Estimated by a model fitted to DFT

* Pd₃Te₂(110) grown on Hf₃AlN(021): ML-r2SCAN+rVV10 ideal work of separation (W_sep) 3.62 J/m²
* NiSb(101̄0) grown on CuGaS₂(101): ML-r2SCAN+rVV10 (remark: this method failed a lab check: work of separation) ideal work of separation (W_sep) 0.65 J/m²
* YB₄(100) grown on ThNi₂(0001): ML-r2SCAN+rVV10 ideal work of separation (W_sep) 3.62 J/m²
* R-3m Ca2PI(0001) on Pmna PdP2O6(210): ML-r2SCAN+rVV10 ideal work of separation (W_sep) 1.54 J/m²
* Nb₂C(100) grown on ScAlN₂(100) [wurtzite (11-20)]: ML-r2SCAN+rVV10 (remark: this method failed a lab check: work of separation) ideal work of separation (W_sep) 2.5 J/m²
* Pnma LaCrO3(001) on Fm-3m Li2O(111): ML-r2SCAN+rVV10 ideal work of separation (W_sep) 0.78 J/m²
* InTaO₄(110) grown on K₂Te(111): ML-r2SCAN+rVV10 ideal work of separation (W_sep) 0.7 J/m²
* Ta₂C(0001) grown on rhombohedral Ga₂O₃(011̄2): ML-r2SCAN+rVV10 (remark: this method failed a lab check: work of separation) ideal work of separation (W_sep) 3.43 J/m²
* Cu₃Au(111) grown on Re(0001): ML-r2SCAN+rVV10 ideal work of separation (W_sep) 4.22 J/m²
* Ni₃Si(110) grown on Ba₂MgWO₆(110): ML-r2SCAN+rVV10 (remark: this method failed a lab check: work of separation) ideal work of separation (W_sep) 1.59 J/m²
* Ti₃Al(202̄1) grown on Ag(111): ML-r2SCAN+rVV10 ideal work of separation (W_sep) 2.94 J/m²
* CaCd₂Sb₂(011̄1) grown on BeS(110): ML-r2SCAN+rVV10 ideal work of separation (W_sep) 0.25 J/m²
* SrTiO₃(100) grown on perovskite CaSnO₃(010): ML-r2SCAN+rVV10 ideal work of separation (W_sep) 2.99 J/m²
* Mg(0001) grown on KH(100): ML-r2SCAN+rVV10 (remark: this method failed a lab check: work of separation) ideal work of separation (W_sep) 0.37 J/m²
* Cu₃Al(021) grown on rhombohedral InSe(0001): ML-r2SCAN+rVV10 (remark: this method failed a lab check: work of separation) ideal work of separation (W_sep) 0.5 J/m²
* Fm-3m NbC(100) on Pnma GeSe(001): ML-r2SCAN+rVV10 (remark: this method failed a lab check: work of separation) ideal work of separation (W_sep) 0.63 J/m²
* TaAs(103) grown on fcc Co(100): ML-r2SCAN+rVV10 ideal work of separation (W_sep) 2.91 J/m²
* Pm-3m TbMg(100) on Pm-3m TmIn3(110): ML-r2SCAN+rVV10 ideal work of separation (W_sep) 2.33 J/m²
* Ni₃C(011̄2) grown on NbGa₃(101): ML-r2SCAN+rVV10 ideal work of separation (W_sep) 4.07 J/m²
* TaSi₂(101̄0) grown on TbAsO₄(100): ML-r2SCAN+rVV10 (remark: this method failed a lab check: work of separation) ideal work of separation (W_sep) 1.55 J/m²
* Gd₃NbO₇(010) grown on NaMgF₃(101): ML-r2SCAN+rVV10 ideal work of separation (W_sep) 1.16 J/m²
* K₃Sb(101̄0) grown on TaBO₄(100): ML-r2SCAN+rVV10 ideal work of separation (W_sep) 0.64 J/m²
* R-3m MoB2(10-14) on I4/mmm In(110): ML-r2SCAN+rVV10 ideal work of separation (W_sep) 1.88 J/m²
* Zr(101̄1) grown on LaPd₃(100): ML-r2SCAN+rVV10 ideal work of separation (W_sep) 4.37 J/m²
* P4/mmm MnPd(001) on P-3m1 Sc2C(0001): ML-r2SCAN+rVV10 ideal work of separation (W_sep) 2.98 J/m²
* Ca₄P₂O(001) grown on cubic ZrO₂(111): ML-r2SCAN+rVV10 ideal work of separation (W_sep) 0.82 J/m²
* Mo₃Si(100) grown on BaTe₂(112): ML-r2SCAN+rVV10 (remark: this method failed a lab check: work of separation) ideal work of separation (W_sep) 1.96 J/m²
* NbB₂(0001) grown on Ti₃B₄(001): ML-r2SCAN+rVV10 ideal work of separation (W_sep) 4.26 J/m²
* ZrGe₂(010) grown on ZrB₁₂(111): ML-r2SCAN+rVV10 ideal work of separation (W_sep) 4.14 J/m²
* TmIn₃(111) grown on IrGe₄(0001): ML-r2SCAN+rVV10 ideal work of separation (W_sep) 2.3 J/m²
* P-3m1 Ti2O(0001) on I4/mcm Ta2Ni(211): ML-r2SCAN+rVV10 ideal work of separation (W_sep) 4.92 J/m²
* Fm-3m Ag(100) on R-3c CaCO3(10-14): ML-r2SCAN+rVV10 (remark: this method failed a lab check: work of separation) ideal work of separation (W_sep) 0.52 J/m²